{"compound": "Ta6SnH12Se14O16", "space_group": "C2, no. 5", "method": "ML-r2SCAN+rVV10", "hole density of states mass [m_e]": 4.8}
{"compound": "Li2LaYF8 (lithium lanthanum yttrium fluoride)", "space_group": "I-4, no. 82", "method": "ML-r2SCAN+U", "hole density of states mass [m_e]": 17.7}